According to ML-r²SCAN, the interface between crystalline ScTiN2 and a-HfSiO4 (remark: a learned potential made the glass; this method failed a lab check) has an effective work function of 3.91 eV.
According to ML-r2SCAN+rVV10, non-crystalline Se-As-B (35 at.% As and 11 at.% B, balance Se) (remark: a learned potential made the glass) has a dens. of 4.17 g cm⁻³.
At the ML-r²SCAN level, InY2LaC [P4/mmm] shows a plasma energy ħω_p of 1.09 eV.
At the ML-r2SCAN+U level, the (010) facet of Ra2CoAs2O8 [P21/c] (from the bulk band edges) shows a VBM depth below vacuum of 5.71 eV.
According to ML-RPBE, the (0001) facet of Cr2Te [P63/mmc] has a H adsorption energy (RPBE) of -0.27 eV.
According to ML-r²SCAN, the (10-10) surface of Ba3Y6Co12Cu3Sn13 [P63/mmc] has an E_vac − E_F of 3.43 eV.
At the ML-HSE06 with spin–orbit coupling level, a Si0.09375Ge0.90625/Al0.25Ga0.75As heterostructure, strained to GaAs (110) (remark: this method failed a lab check) shows a conduction-band edge of Al0.25Ga0.75As above that of Si0.09375Ge0.90625 of 0.18 eV.
According to ML-PBEsol with spin–orbit coupling, Sc6MgPd5 [Cm] has a resistivity ρ at 300 K of 38.6 micro-ohm cm.
According to ML-r2SCAN and r2SCAN+rVV10, TlAsO3 [R-3] has a static k value of 13.1.
At the ML-r2SCAN+U level, Cr2TeO6 [P42/mnm] shows an average electron effective mass of 1.11 m_e.
According to ML-r2SCAN with HSE06's shift, amorphous Hf28Nb27N27Al18 oxide (remark: a learned potential made the glass; this method failed a lab check) has an estimated E_Tauc of 4.13 eV.
At the ML-r²SCAN level, YLiSi2O6 [P21/c] shows an average electron effective mass of 0.54 m_e.